Compound	Functional	Remark	Dens. [g/cc]
a-SiAlYOxNy (Si:Al:Y = 76:17:7, O:N = 45:55)	ML-r2SCAN+rVV10	a learned potential made the glass	3.08
a-In₂₇S₄₂Se₃₁	ML-r2SCAN+rVV10	a learned potential made the glass	4.34